Learned estimates of DFT results for known or invented materials (not calculations)

ML-r²SCAN run on G-phase Hf6Co16Ge7 finished: average sound velocity = 3.5 km/s
ML-r²SCAN run on Sr2NiZn3 in Pmm2 finished: average sound velocity = 2.1 km/s
ML-r2SCAN+U run on Ge3Ti4(AsO4)6 in P-1 finished: average sound velocity = 3.1 km/s
ML-r2SCAN+rVV10 run on NaBaP in P6_3/mmc finished: average sound velocity = 2.9 km/s